Output of a DFT surrogate (not calculations)

Ce2SCl4 [C2/c, monoclinic]
functional: ML-r2SCAN+U
CBM effective mass: 45 mₑ

C13H16Br2N4O [P-1, triclinic]
functional: ML-r2SCAN+rVV10
CBM effective mass: 6 mₑ

PaHSe2 [R3m, rhombohedral]
functional: ML-r2SCAN+rVV10
CBM effective mass: 6 mₑ

ZnZrTeO6 [P-31c]
functional: ML-r²SCAN
CBM effective mass: 0.5 mₑ

Tl2Zr(BrO3)6 [C2/m, monoclinic]
functional: ML-r²SCAN
CBM effective mass: 2.0 mₑ

Bi2MgSe4 [P4122, tetragonal]
functional: ML-r²SCAN
CBM effective mass: 0.26 mₑ

Lu3Y13O24 [P4212, tetragonal]
functional: ML-r²SCAN
CBM effective mass: 0.6 mₑ

Li4CaP6O18 [C2/c, monoclinic]
functional: ML-r²SCAN
CBM effective mass: 0.6 mₑ

NiReSbO7 [P-3]
functional: ML-r2SCAN+U
CBM effective mass: 4 mₑ

KGaS2 [R-3c, rhombohedral]
functional: ML-r²SCAN
CBM effective mass: 0.5 mₑ

HfSnP8O24 [Aea2, orthorhombic]
functional: ML-r2SCAN+U
CBM effective mass: 1.2 mₑ

CsKLi4Ag2Cl8 [I222]
functional: ML-r2SCAN+rVV10
CBM effective mass: 0.5 mₑ

C26H16F8P2 [P-1, triclinic]
functional: ML-r2SCAN+rVV10
CBM effective mass: 4 mₑ

F5H8O5Cd [P21/c, monoclinic]
functional: ML-r2SCAN+rVV10
CBM effective mass: 12 mₑ

C12H20Cl2N2OPt [P-1]
functional: ML-r2SCAN+rVV10
CBM effective mass: 7 mₑ

GdNaO2(SeO3)2 [P21/m, monoclinic]
functional: ML-r²SCAN
CBM effective mass: 0.8 mₑ